Estimates, from a fitted model

# ML-estimated average atomic volume [Å^3]; ML-estimated thermal conductivity [W/(cm K)]; ML-estimated enthalpy of formation from the elements [eV/atom]
Ge2O14Sc3Sr3Ta: 13.6 0.014 -3.19
Li2O6Rb6Zr: 19.7 0.009 -1.99
HoNi5Sn: 14.1 0.17 -0.39
BiFe2Na3O6 (C2/m): 12.5 0.023 -1.68
H11IC4AuBrN2: 12.6 0.014 -0.12
BMn9Te4: 17.3 0.018 -0.23
BaIrLa2O6: 15.0 0.019 -2.80
KTa4N5: 11.7 0.21 -1.22
KLiZnAs2O7: 13.7 0.018 -1.84
HgRb2S6Sn2: 29 0.0066 -0.79
BeCsH3: 17.6 0.030 -0.27
MnSn2S2O6: 16.0 0.023 -1.58
H4MgO4P2 (C2/c): 11.6 0.025 -1.57
Co2Eu3O18S6: 13.4 0.029 -1.97
Br2CaO6: 15.4 0.020 -0.78
Sr2ZnO3: 15.0 0.025 -2.65
Ca2In4Sm: 27 0.14 -0.54
ZnCdC4(ON)4: 13.6 0.024 -0.61
CuPS3Sn: 21 0.009 -0.36
Fe10Co3BiSb4O25: 11.2 0.033 -1.60
Na8C5SeCl4O2: 19.3 0.015 -1.20
Na2RuF6: 13.4 0.021 -2.50
Bi2MnS4: 24 0.010 -0.54
B15K7La2O30Pb: 14.1 0.019 -2.66
YFe0.05Bi1.95ClO4 (P4/mmm): 16.4 0.019 -2.19
AsHHfS3: 21 0.018 -0.88
Ti0.5Ga1.5Mn: 14.7 0.11 -0.35
Ag6B2O5: 13.7 0.015 -0.96
La8MnH13C3O3: 13.4 0.020 -1.21
Br6Cs2PrRb: 42 0.0047 -2.17
Cl2H6I2O8Pt: 13.2 0.013 -0.63
Pd8W: 14.6 0.28 -0.09